Surrogate-model predictions

C (Fd-3m), substitutional N on the C site with the Si_C substitutional defect as its nearest neighbour / surrogate HSE06 (remark: shallow levels aren't counted) / E(0/-1) − E_VBM: 4.3 eV
rutile SnO2, nearest-neighbor pair of substitutional rhenium on the tin sublattice and calcium in place of one tin atom / ML-HSE06 (remark: shallow levels aren't counted) / location of ε(+1/0) above the valence band edge: 2.48 eV
α-quartz SiO2, complex of a Sc atom occupying a Si site and a F_i interstitial / estimated HSE06 (remark: shallow levels aren't counted) / (+1/0) level measured from the valence band maximum: 0.38 eV
diamond-cubic Ge (Fd-3m), single C interstitial as a nearest neighbour of an interstitial O atom / surrogate HSE06 / pair binding energy at total charge +1: 1.19 eV